Rough figures, taken from calculations and perturbed at random.

Note on the C-Cu pair (C(O)–Cu(i)) in alpha-quartz silicon dioxide: pairing energy for C(O)^{2-} + Cu(i)^{+} → (C(O)–Cu(i))^{-} (energy released on pairing) with approximate PBE0 is 3.7 eV.
The approximate DFT-HSE06 prediction for the pairing energy for neutral defects (energy released on pairing) of the H-H pair (H(i)–H(i)) in alpha-quartz germania is 2.77 eV.
This section concerns Ge substituting for Al or Ga at the Al0.25Ga0.75As/GaAs(001) interface (2D concentration of 1.56×10¹⁴ atoms per cm²), whose E(Ga site, 1st atomic layer of GaAs) − E(main interface site) in approximate DFT-HSE06 is 0.00 eV.
The entry for Si migration by the vacancy mechanism in Ir (Fm-3m, fcc, on Ir's site, paired with a vacancy of Ir) records the approximate DFT-r2SCAN diffusion activation energy Q as 3.66 eV.
In the approximate DFT-r2SCAN description of Ni solute in Cu at 400 K, the most negative segregation energy is about 0.14 eV.
When crystalline AlV on amorphous HfO2 with 4.5 O/nm² between them (remark: a learned potential made the glass) is treated with approximate DFT-r2SCAN, the unrelaxed work of separation is 2.5 J/m2.
Checked the approximate r²SCAN (VASP, on a learned potential's structure, cutoff ev: 450, mesh ang: 32, semicore: True) per-defect segregation energy for Mo Σ3(111) GB + V_Mo (tight site) and got about -3.2 eV.
For a system consisting of the LaScO3–SrSnO3 heterointerface, coherently strained to (001)-oriented SrSnO3 (remark: this method failed a lab check: barrier for electrons), the approximate dielectric-dependent hybrid with spin–orbit coupling conduction band offset ΔE_c (positive if lower in LaScO3) is -2.56 eV.
Approximate r²SCAN (Ansatz, on a learned potential's structure, coarse mesh) puts the per-defect segregation energy for the Ru (11-22) grain boundary with C at interstitial site 1 at about -1.2 eV.
The electron barrier height shift for Si0.5Ge0.5 contacted by amorphous Ti0.50(Si,Ge)0.50 (wide sample 3) with the Si atom at site 3 of plane 3 (first neighbours: 1 Ge, 3 Si) replaced by Se, according to approximate r²SCAN (VASP, relaxed), is about -0.17 eV.
For a system consisting of Al_Si at the a-Ti0.50Si0.50/Si contact (plane 4, site 4, 4 Si neighbours, sample 9), the approximate r²SCAN (VASP, relaxed) energy of segregation from the bulk is -0.78 eV.
